Within ML-r2SCAN+rVV10, Eu6In39Ga2Bi17 (Pbam, #55) is found to have a reflectance (550 nm) of 64.6 %. Within ML-r²SCAN, MgZr2NiSn4 (P-3m1) is found to have a reflectance (550 nm) of 52.1 %. Within ML-r²SCAN, Hf6Ni2N (C2/m) is found to have a reflectance (550 nm) of 51.4 %. ScIr4CuIn2 (C2/m) was studied in ML-r²SCAN, where its reflectance (550 nm) equals 52.9 %. Within ML-r²SCAN, Sr4Ca2Mg3O3 (Amm2) is found to have a reflectance (550 nm) of 45.5 %. PdVIn2 (Fm-3m) was studied in ML-r²SCAN, where its reflectance (550 nm) equals 48.7 %. CrMnZn2 (P4mm, #99) was studied in ML-r²SCAN, where its reflectance (550 nm) equals 51.3 %. Pt6GaAl (P4/mmm) was studied in ML-r²SCAN, where its reflectance (550 nm) equals 63.2 %. HfPt8 (I4/mmm, #139) was studied in ML-r²SCAN, where its reflectance (550 nm) equals 59.3 %. Within ML-r²SCAN, MgVSn (P4/nmm, #129) is found to have a reflectance (550 nm) of 49.5 %. Within ML-r²SCAN, Zr2RhRu16 (R3m, #160) is found to have a reflectance (550 nm) of 69.7 %. Within ML-r²SCAN, Ca4Zn7CoSi4Ag4 (C2/c, #15) is found to have a reflectance (550 nm) of 53.8 %.